# ML estimates for possibly hypothetical materials (not calculations)

NaMg₃Al₈ (P3m1) by ML-r2SCAN meta-GGA => real dielectric function ε1(633 nm) -32.8
LaCr₂B₂ (I4/mmm) by ML-r2SCAN meta-GGA => real dielectric function ε1(633 nm) 4.3
Ru4InGa (Cmcm) by ML-r2SCAN meta-GGA => real dielectric function ε1(633 nm) -2.2
Li₂Si₃MoPt (P-4m2) by ML-r2SCAN meta-GGA => real dielectric function ε1(633 nm) 7.8
LiAg₄Pt (Cmmm) by ML-r2SCAN meta-GGA => real dielectric function ε1(633 nm) -10.3
Pd₅Cu₂Ti (I4/mmm) by ML-r2SCAN meta-GGA => real dielectric function ε1(633 nm) -8.7
La₅Pa₄C₅S₆ (P2₁/c) by ML-r2SCAN meta-GGA => real dielectric function ε1(633 nm) 6.2
La₃FeSi (Pm-3m) by ML-r2SCAN meta-GGA => real dielectric function ε1(633 nm) 2.0
Er₃Zn₄Ga₅CuRh₃ (P1) by ML-r2SCAN meta-GGA => real dielectric function ε1(633 nm) -6.2
Ba₃Sr₂Ag₂ (C2/m) by ML-r2SCAN meta-GGA => real dielectric function ε1(633 nm) -7.2
IrPdGe (Pnma) by ML-r2SCAN meta-GGA => real dielectric function ε1(633 nm) -0.2
Tl₂Ga₆P₄Pd₅Au₂ (Ima2) by ML-r2SCAN meta-GGA => real dielectric function ε1(633 nm) 0.9
MnGa (C2/m) by ML-r2SCAN meta-GGA => real dielectric function ε1(633 nm) 0.4
Mn5Ag (P4/mmm) by ML-r2SCAN meta-GGA => real dielectric function ε1(633 nm) -1.3
AuSiIrPt₃ (Cmmm) by ML-r2SCAN meta-GGA => real dielectric function ε1(633 nm) -6.3
ScFe₂BP (I4mm) by ML-r2SCAN meta-GGA => real dielectric function ε1(633 nm) 1.3
TiIr₂Cu (P4/mmm) by ML-r2SCAN meta-GGA => real dielectric function ε1(633 nm) 15.0
La₂CuPd₄Ge₃ (P-4m2) by ML-r2SCAN meta-GGA => real dielectric function ε1(633 nm) -2.0
Ca2Ag4ZnSb3 (P-4m2) by ML-r2SCAN meta-GGA => real dielectric function ε1(633 nm) 6.8
Na₂Pt₂AuSn₃ (Cm) by ML-r2SCAN meta-GGA => real dielectric function ε1(633 nm) -2.9
Al3Pt2Ga4 (C2/m) by ML-r2SCAN meta-GGA => real dielectric function ε1(633 nm) 0.2
Ba₂Ag₃Ga₄Sn (P-4m2) by ML-r2SCAN meta-GGA => real dielectric function ε1(633 nm) -5.1
Ti3PdAl3Si2 (P-62m) by ML-r2SCAN meta-GGA => real dielectric function ε1(633 nm) 1.9
MnCuAuZn (F-43m) by ML-r2SCAN meta-GGA => real dielectric function ε1(633 nm) -11.0
Ni₄Cu₄In (I4/mmm) by ML-r2SCAN meta-GGA => real dielectric function ε1(633 nm) -8.7
La₂CuIn₇ (P4mm) by ML-r2SCAN meta-GGA => real dielectric function ε1(633 nm) -4.9
BaY₃Mg₄ (P4/mmm) by ML-r2SCAN meta-GGA => real dielectric function ε1(633 nm) -1.9
SrCaAg₂In₂ (P-3m1) by ML-r2SCAN meta-GGA => real dielectric function ε1(633 nm) -9.4
Sn₃Se₃Pd (Cmcm) by ML-r²SCAN+rVV10 => real dielectric function ε1(633 nm) 8.1
CuZn₄ (Im-3m) by ML-r2SCAN meta-GGA => real dielectric function ε1(633 nm) -26.1
LaTiNbPd₂ (I-4m2) by ML-r2SCAN meta-GGA => real dielectric function ε1(633 nm) -3.0
FeNiRh₂ (P4/mmm) by ML-r2SCAN meta-GGA => real dielectric function ε1(633 nm) -9.9